{"compound": "Bi4Ni3IrSr2", "space_group": "P-6m2", "method": "ML-r²SCAN", "reflectance at a wavelength of 550 nm [%]": 43.2}
{"compound": "Mo2Nb2C3", "space_group": "P-1", "method": "ML-r²SCAN", "reflectance at a wavelength of 550 nm [%]": 54.3}
{"compound": "Pd3C2", "space_group": "C2/m", "method": "ML-r²SCAN", "reflectance at a wavelength of 550 nm [%]": 49.2}
{"compound": "HfAl4Fe10Co", "space_group": "P-3m1", "method": "ML-r²SCAN", "reflectance at a wavelength of 550 nm [%]": 54.1}
{"compound": "C15b Laves phase Ni4MgCa", "method": "ML-r²SCAN", "reflectance at a wavelength of 550 nm [%]": 61.1}
{"compound": "Pt7Pd10Cu22La3", "space_group": "P4/mmm", "method": "ML-r²SCAN", "reflectance at a wavelength of 550 nm [%]": 56.4}
{"compound": "NiZn5", "space_group": "C2/m", "method": "ML-r²SCAN", "reflectance at a wavelength of 550 nm [%]": 65.9}
{"compound": "Ni14Zn3NbY9", "space_group": "Pmm2", "method": "ML-r²SCAN", "reflectance at a wavelength of 550 nm [%]": 57.2}
{"compound": "V2RuReY", "space_group": "I-4m2", "method": "ML-r²SCAN", "reflectance at a wavelength of 550 nm [%]": 58.8}
{"compound": "ZnRu5Mg6", "space_group": "Cmmm", "method": "ML-r²SCAN", "reflectance at a wavelength of 550 nm [%]": 57.3}
{"compound": "Bi3Cu9Sr14As5", "space_group": "Immm", "method": "ML-r²SCAN", "reflectance at a wavelength of 550 nm [%]": 39.8}
{"compound": "Pb4Ni3Sc4", "space_group": "R3", "method": "ML-r²SCAN", "reflectance at a wavelength of 550 nm [%]": 52.3}
{"compound": "Y6Ge2PTe3", "space_group": "C2/m", "method": "ML-r²SCAN+rVV10", "reflectance at a wavelength of 550 nm [%]": 34.1}
{"compound": "CaScSiPd3Ru", "space_group": "P-6", "method": "ML-r²SCAN", "reflectance at a wavelength of 550 nm [%]": 52.7}
{"compound": "Pd4Sn3ScY4La", "space_group": "R-3m", "method": "ML-r²SCAN", "reflectance at a wavelength of 550 nm [%]": 47.2}
{"compound": "Pd12TiMg3", "space_group": "P4/mmm", "method": "ML-r²SCAN", "reflectance at a wavelength of 550 nm [%]": 64.2}
{"compound": "Ga5ZnVNb", "space_group": "C222", "method": "ML-r²SCAN", "reflectance at a wavelength of 550 nm [%]": 52.1}
{"compound": "Sn12ScCa3", "space_group": "P4/mmm", "method": "ML-r²SCAN", "reflectance at a wavelength of 550 nm [%]": 79.8}
{"compound": "Bi3Sc9C4S8", "space_group": "C2/m", "method": "ML-r²SCAN", "reflectance at a wavelength of 550 nm [%]": 35.6}
{"compound": "AlGaHo3Si2", "space_group": "P6_3/mmc", "method": "ML-r²SCAN", "reflectance at a wavelength of 550 nm [%]": 48.2}
{"compound": "Au3Sr2P", "space_group": "Pmm2", "method": "ML-r²SCAN", "reflectance at a wavelength of 550 nm [%]": 37.5}
{"compound": "La7NBr12", "space_group": "Immm", "method": "ML-r²SCAN+rVV10", "reflectance at a wavelength of 550 nm [%]": 16.4}
{"compound": "AuNi2Zn", "space_group": "Pm-3m", "method": "ML-r²SCAN", "reflectance at a wavelength of 550 nm [%]": 60.4}
{"compound": "Au10Al3Mg15Hf2Y15", "space_group": "P-62m", "method": "ML-r²SCAN", "reflectance at a wavelength of 550 nm [%]": 60.7}